Estimates for ideal, clean interfaces

[ML-r2SCAN+rVV10] P212121 BeO2H2(001) on F-43m InSb(100): work of separation = 0.46 J/m²
[ML-r2SCAN+rVV10] NbAs2(001)/ThO2(110) (remark: this method failed a lab check: work of separation): work of separation = 1.47 J/m²